Compound & Symmetry & System & Method & Remark & Result \\
\hline
CsTlO$_{2}$ & R$\bar{3}$m, #166 & Pb$_\text{Tl}$ defect & ML-HSE06 & further charges may be stable & transition level above valence band (+1/0) 1.87 eV \\
Na3Mg2SrNbNiAs4 & P1, No. 1 & - & ML-r2SCAN+rVV10 & - & estimated band gap 0.30 eV \\